Machine-learning estimates, not calculations

Compound	Symmetry	System	Method	Remark	Result
c-Si	-	Pd substituting for Si immediately neighbouring one Cr atom in an interstitial position	surrogate HSE06	shallow levels aren't counted	position of the +1/0 level above the VBM 0.36 eV
α-quartz silica	P3_221, #154	vanadium hopping between interstitial positions, neutral charge state	ML-predicted r2SCAN meta-GGA	-	migration barrier 0.79 eV